amorphous SiO2/HfO2 with an oxide layer of 75% Ba and 25% Sn / ML-r²SCAN (remark: a learned potential made the glass; this method failed a lab check; the HfO2 is largely crystalline) / ΔVT: -1.099 V
a-SiO2/a-HfO2 interface with GeO_x interlayer / ML-r²SCAN (remark: a learned potential made the glass; this method failed a lab check; the HfO2 is largely crystalline) / ΔVT: -0.060 V